| Compound | Symmetry | Case | Method | Result |
|---|---|---|---|---|
| CuInZrSe3 | P21/m | (105) surface | an ML model of the study of adsorption in HSE06 (starting from r²SCAN+rVV10's structures) | adsorption energy E_ads of O at the HSE06 level 1.06 eV |
| (100) HfV2Ni9 surface | #123 | - | ML-RPBE | ΔE_N (RPBE) -1.21 eV |
| (0001) RaPb2P2 surface | #166 | - | ML-RPBE | ΔE_N (RPBE) 1.52 eV |
| (001) Ga8Bi7Sb surface | #99 | - | an ML model of the study of adsorption in HSE06 (starting from r²SCAN's structures) | adsorption energy E_ads of H at the HSE06 level 0.32 eV |
| (101) Ba3Bi3P2Au10 surface | #12 | - | ML-DFT-r2SCAN | energy of hydrogen adsorption with the regularized-restored SCAN (r²SCAN) functional -0.20 eV |
| (10-12) NbTe3PPd3 surface | #156 | - | an ML model of the study of adsorption in HSE06 (starting from r²SCAN's structures) | CO adsorption energy (HSE06) -0.91 eV |
| (10-12) CaNbGe3 surface | #194 | - | ML-DFT-r2SCAN | energy of oxygen adsorption with the regularized-restored SCAN (r²SCAN) functional -1.56 eV |
| CrGa12Sb10Se13 | P63mc | (11-20) surface | an ML model of the study of adsorption in HSE06+D4 (starting from r²SCAN's structures) | H* adsorption energy ΔE_ads (hybrid DFT, HSE06+D4) -0.16 eV |
| (130) Y2Ru2Zn surface | #71 | - | ML-DFT-r2SCAN | energy of hydrogen adsorption with the regularized-restored SCAN (r²SCAN) functional -0.94 eV |
| (105) Ba8Mg2In3PdRh3 surface | #119 | - | ML-RPBE | RPBE adsorption energy of OH -1.74 eV |
| (130) Sb4SiC2 surface | #63 | - | ML-RPBE | ΔE_N (RPBE) 0.18 eV |
| (11-22) LaYNi2Ga2 surface | #164 | - | ML-RPBE | RPBE adsorption energy of CO -1.73 eV |
| Mg2ZnO3 | P-3m1 | (10-12) surface | ML-RPBE | ΔE_N (RPBE) 2.88 eV |
| ZnFeGa2 | P4/mmm | (111) surface | ML-RPBE | ΔE_N (RPBE) 0.55 eV |
| (110) La3ScSn2 surface | #71 | - | ML-RPBE | ΔE_O (RPBE) -3.12 eV |
| (103) YCu2As2Pd3 surface | #71 | - | an ML model of the study of adsorption in HSE06 (starting from r²SCAN's structures) | adsorption energy E_ads of H at the HSE06 level -0.25 eV |